Estimates, from a fitted model

Columns: ML-estimated forbidden gap [eV]; ML-estimated shear modulus [gigapascals]; ML-estimated mean atomic volume [Å³ per atom]; ML-estimated nanoindentation hardness [HV]; ML-estimated Young's modulus [GPa]
As4Ba6P2Rb2Ti, 0.92 15 34.7 239 37.4
MoPdS6Sr2, 1.29 20 22.2 255 51
I6K2NaY, 3.69 6.2 41.9 62 16.0
Cs2AgBi0.34Sb0.66Br6, 2.14 9 35.9 77 23.2
O4Ta2Y, 1.11 100 12.71 1427 245
Bi0.46Sb1.54Se2.91S0.09, 0.98 15 27.1 84 38.3
AsBrS, 2.40 9 26.1 54 22.7
RbEuS1.7Se0.3, 1.68 19 28.9 165 48.0
Cd0.93Mg0.07Te, 1.66 14 33.3 79 36.6
BaBrF0.99Cl0.01, 6.82 19 25.3 103 48.0
B2BaK4O6, 4.81 16 16.68 246 41.6
Ba2GeSb2Se7, 1.41 15 30.2 143 37.6
Cd0.98Sr0.02O [Fm-3m], 2.54 49 13.08 418 130
Rb0.5K1.5ZnGe2Se6, 2.22 11 28.7 181 29.1
Y0.48Ga1.46In0.0564Rh0.0036O3, 4.67 70 11.61 1250 188
S0.2W0.8O3, 3.20 41 13.73 556 100